Calculated results with some random noise added

AlAs, O-Si pair (O_As–Si_Al) / approximate HSE06 hybrid DFT / binding energy of the complex for O_As⁺¹ + Si_Al⁺¹ → (O_As-Si_Al)⁺² (positive if bound) -0.78 eV
HfSiO4 [I41/amd], Al on Si's site next to Si on Hf's site / approximate HSE06 hybrid DFT (remark: Al_Si–Si_Hf can rearrange into a lower defect) / binding energy of the complex for Al_Si⁻¹ + Si_Hf⁻² → (Al_Si-Si_Hf)⁻³ (positive if bound) -0.41 eV
CaF₂ [No. 225], Na-H pair (Na_Ca–Hᵢ) / approximate HSE06 hybrid DFT / binding energy of the complex for Na_Ca⁰ + Hᵢ⁺¹ → (Na_Ca-Hᵢ)⁺¹ (positive if bound) 0.78 eV
polar orthorhombic HfO₂ [No. 29], Ti-O pair (Ti_Hf–Oᵢ) / approximate HSE06 hybrid DFT / binding energy of the complex for Ti_Hf⁻¹ + Oᵢ⁻² → (Ti_Hf-Oᵢ)⁻³ (positive if bound) 0.23 eV
GaAs, Si-Sn pair (Si_As–Sn_Ga) / approximate HSE06 hybrid DFT / binding energy of the complex for neutral defects (positive if bound) 2.02 eV
θ-Al₂O₃, Ga-Ga pair (Ga_Al–Ga_Al) / approximate HSE06 hybrid DFT / binding energy of the complex for neutral defects (positive if bound) 0.44 eV
tetragonal GeO₂, Al-Ga pair (Al_Ge–Ga_Ge) / approximate HSE06 hybrid DFT / binding energy of the complex for Al_Ge⁰ + Ga_Ge⁻¹ → (Al_Ge-Ga_Ge)⁻¹ (positive if bound) 0.48 eV
4H-SiC [P63mc], vacancy of Si next to interstitial O / approximate HSE06 hybrid DFT (remark: v_Si–O_i can rearrange into a lower defect; v_Si can rearrange into a lower defect) / binding energy of the complex for V_Si⁻¹ + Oᵢ⁰ → (V_Si-Oᵢ)⁻¹ (positive if bound) 2.72 eV
ZnO, Li-Mg pair (Li_Zn–Mg_Zn) / approximate HSE06 hybrid DFT (remark: Li_Zn probably holds its hole too weakly here) / binding energy of the complex for Fermi energy at the conduction band edge (positive if bound) 0.01 eV
zinc-blende ZnSe [F-43m], N on Se's site next to N on Se's site / approximate HSE06 hybrid DFT (remark: the host may rearrange around N_Se–N_Se(+2)) / binding energy of the complex for N_Se⁻¹ + N_Se⁻¹ + 4 h⁺ → (N_Se-N_Se)⁺² (positive if bound) 3.01 eV
beta-Si3N4 [P63/m], Ge on Si's site next to Ti on Si's site / approximate HSE06 hybrid DFT / binding energy of the complex for Ge_Si⁰ + Ti_Si⁻¹ → (Ge_Si-Ti_Si)⁻¹ (positive if bound) -0.29 eV
bixbyite Y₂O₃, Ca-Ge pair (Ca_Y–Ge_Y) / approximate HSE06 hybrid DFT / binding energy of the complex for Ca_Y⁻¹ + Ge_Y⁻¹ → (Ca_Y-Ge_Y)⁻² (positive if bound) -0.49 eV
CuAu-I ordered In₀.₅Ga₀.₅As [No. 115], Si-vacancy pair (Si_In–V_In), alloy with ordered site occupancy / approximate HSE06 hybrid DFT (remark: v_In can rearrange into a lower defect) / binding energy of the complex for Si_In⁺¹ + V_In⁻¹ → (Si_In-V_In)⁰ (positive if bound) 0.37 eV
m-ZrO₂, Si-Sr pair (Si_Zr–Sr_Zr) / approximate HSE06 hybrid DFT (remark: the host may rearrange around Si_Zr–Sr_Zr(0); the host may rearrange around Sr_Zr(0)) / binding energy of the complex for Si_Zr⁰ + Sr_Zr⁰ → (Si_Zr-Sr_Zr)⁰ (positive if bound) 1.44 eV
bixbyite In₂O₃ [No. 206], Hf-W pair (Hf_In–W_In) / approximate HSE06 hybrid DFT / binding energy of the complex for Hf_In⁺¹ + W_In⁺³ + e⁻ → (Hf_In-W_In)⁺³ (positive if bound) -0.21 eV
2H-WSe₂, Nb-O pair (Nb_W–O_Se) / approximate HSE06 hybrid DFT / binding energy of the complex for Nb_W⁻¹ + O_Se⁰ → (Nb_W-O_Se)⁻¹ (positive if bound) 0.12 eV
Si, Bi-vacancy complex (Bi_Si–V_Si) / approximate HSE06 hybrid DFT / binding energy of the complex for Bi_Si⁺¹ + V_Si⁻¹ → (Bi_Si-V_Si)⁰ (positive if bound) 1.59 eV
quartz (SiO₂) [No. 154], Al-K pair (Al_Si–Kᵢ) / approximate HSE06 hybrid DFT / binding energy of the complex for Al_Si⁰ + Kᵢ⁺¹ → (Al_Si-Kᵢ)⁺¹ (positive if bound) 0.24 eV
monoclinic Ga₂O₃, Ge-Ti pair (Ge_Ga–Ti_Ga) / approximate HSE06 hybrid DFT / binding energy of the complex for neutral defects (positive if bound) 0.39 eV
h-BN [P63/mmc], Be on B's site next to O on N's site / approximate HSE06 hybrid DFT / binding energy of the complex for Be_B⁻¹ + O_N⁺¹ → (Be_B-O_N)⁰ (positive if bound) 2.65 eV
AlN, Hf-vacancy pair (Hf_Al–V_N) / approximate HSE06 hybrid DFT / binding energy of the complex for neutral defects (positive if bound) 2.6 eV
antiferrodistortive TiSrO₃, Sc-vacancy pair (Sc_Ti–V_Sr) / approximate HSE06 hybrid DFT (remark: sensitive to the host's soft mode; the perfect host can distort, which the reference lacks; the host may rearrange around Sc_Ti–v_Sr(0); the host may rearrange around v_Sr(0)) / binding energy of the complex for neutral defects (positive if bound) 0.73 eV
Ge, P-P pair (P_Ge–P_Ge) / approximate HSE06 hybrid DFT / binding energy of the complex for P_Ge⁺¹ + P_Ge⁺¹ + 2 e⁻ → (P_Ge-P_Ge)⁰ (positive if bound) -0.03 eV
cubic diamond (C), Sn-Sn pair (Sn_C–Sn_C) / approximate HSE06 hybrid DFT (remark: Sn_C–Sn_C(0) may not be converged) / binding energy of the complex for Sn_C⁰ + Sn_C⁰ → (Sn_C-Sn_C)⁰ (positive if bound) -4.31 eV
ordered Hf₀.₅Zr₀.₅O₂ [No. 7], F-vacancy pair (F_O–V_Hf), alloy with ordered site occupancy / approximate HSE06 hybrid DFT (remark: F_O–v_Hf can rearrange into a lower defect; v_Hf can rearrange into a lower defect) / binding energy of the complex for F_O⁺¹ + V_Hf⁻⁴ → (F_O-V_Hf)⁻³ (positive if bound) 1.72 eV
zinc-blende Si₀.₅Ge₀.₅, P-P pair (P_Si–P_Si), alloy with ordered site occupancy / approximate HSE06 hybrid DFT (remark: P_Si–P_Si can rearrange into a lower defect; P_Si(+1) can rearrange into a lower defect) / binding energy of the complex for neutral defects (positive if bound) -0.19 eV